Machine-learning estimates, not calculations

When one Nb atom in place of a host W atom adjacent to a single Al atom replacing W in bulk 2H-WS2 is calculated with surrogate HSE06, the reaction energy gain for Al_W(-1) + Nb_W(-1) → Al_W–Nb_W(-2) is -0.58 eV.
We ran surrogate HSE06 on S on O's site next to a vacancy of O in monoclinic ZrO2 (space group P21/c) and found that its binding energy (positive if they attract) (S_O(0) + v_O(+1) → S_O–v_O(+1)) is 0.57 eV.
We ran surrogate HSE06 on an interstitial Mn atom next to substitutional Sr on the C site in 4H-SiC and found that its binding energy of the complex formed via Sr_C(-1) + Mn_i(+1) → Sr_C–Mn_i(0) is 2.31 eV.
When Be on C's site next to Be on C's site in diamond (C) is calculated with surrogate HSE06, the binding energy (positive if they attract) (Be_C(-2) + Be_C(-1) → Be_C–Be_C(-3)) is -1.48 eV.
We ran surrogate HSE06 on the P_La-Sr_La complex in rhombohedral LaAlO3 (space group R-3c) and found that its binding energy (positive if they attract) (between neutral defects) is 2.86 eV.
We ran ML-predicted HSE06 on the nearest-neighbour pair of Pt substituting for Si and interstitial N in silicon and found that its energy lowering upon pairing, Pt_Si(-1) + N_i(0) → Pt_Si–N_i(-1) is 1.62 eV.
When a complex of Ni in place of one In atom and a Te_P substitution in zinc-blende InP (space group F-43m) is calculated with estimated HSE06, the binding energy when E_F lies at the valence band's top is 0.26 eV.
When Nb occupying one Al site and interstitial Cu side by side in zinc-blende AlAs (space group F-43m) is calculated with ML-estimated HSE06, the binding energy (positive if they attract) (Nb_Al(+1) + Cu_i(+1) → Nb_Al–Cu_i(+2)) is -0.06 eV.
We ran ML-predicted HSE06 on a nearest-neighbor pair of interstitial Li and substitutional Nb on the Hf sublattice in monoclinic HfO2 and found that its binding energy of the pair in charge state -2 is 0.12 eV.
We ran ML-estimated HSE06 on the first-neighbour pair formed by the In vacancy and a single Nb atom replacing Ga in CuAu-I ordered InGaAs2 (space group P-4m2) (an ordered alloy) and found that its binding energy of the complex formed via Nb_Ga(0) + v_In(-1) → Nb_Ga–v_In(-1) is 0.97 eV.
We ran ML-HSE06 on a vacancy of O next to interstitial Mn in wurtzite ZnO and found that its binding energy for all-neutral constituents is 0.62 eV.
We ran surrogate HSE06 on Mg on the Sn sublattice in the first coordination shell of the N interstitial in rutile SnO2 and found that its stabilization energy of the pair in Mg_Sn(-2) + N_i(+2) → Mg_Sn–N_i(0) is 2.88 eV.
We ran ML-HSE06 on substitutional Mo on the Ge site and P substituting for O on neighbouring sites in alpha-quartz GeO2 (space group P3121) and found that its pair binding energy for a Fermi level at the conduction band's bottom is 0.89 eV.
We ran ML-estimated HSE06 on the Ca_Al-N_i pair in wurtzite AlN and found that its pair binding energy at total charge 0 is 1.05 eV.
We ran surrogate HSE06 on a nearest-neighbor pair of a Li interstitial and Sc replacing a Hf atom in HfZrO4 (space group Pc) (an ordered alloy) and found that its neutral-state association energy is 4.99 eV.
We ran estimated HSE06 on substitutional Zr on the La site directly beside Se at a site normally held by O in A-type La2O3 and found that its binding energy (positive if they attract) (Se_O(+6) + Zr_La(+1) → Se_O–Zr_La(+7)) is 0.34 eV.